Estimates, from a fitted model

Columns: ML-estimated θ_D [K]; ML-estimated coefficient of thermal conductivity [W/(m K)]; ML-estimated CTE [ppm/°C]; ML-estimated bulk modulus B [GPa]
Ca2FeWO6 450 2.4 10.5 150
ErSc4Cr 280 2.1 10.7 62
PrNiAsO 270 3.2 13.6 98
NiTe5As 180 13 17.5 36.2
ErCo10Ta2 380 19 9.5 207
NaSO3 350 1.7 28.0 29.1
CaPtIn4 210 37 17.4 68
Na3Hg2ReO6 250 1.7 19.0 63
RbAs2 160 0.9 29.9 16.7
Ca5In4Sb5 210 1.4 18.6 38.9
SrGe4 270 9 15.9 56
Hf2Si5 (P4/mbm, no. 127) 470 20 9.9 141
DySnTaO6 450 4.0 5.4 176
AsTi2 (Fd-3m, no. 227) 380 9 10.9 137
In0.67Pb0.33 100 21 24.5 37.1
YbNMg4 370 26 16.6 58
Ba2Re2Si24Te13 260 2.0 11.5 39.9
Y3BSn 350 2.8 9.1 76
F0.93Ta0.07 170 1.6 34.5 9.0
SrDy2Ga2As12Os4 310 2.2 9.9 115
CrV 460 61 9.1 184
ErAsB4 550 23 6.1 154
Fe6W6N 390 6.3 7.7 308
CoIrVSi 340 10 9.6 241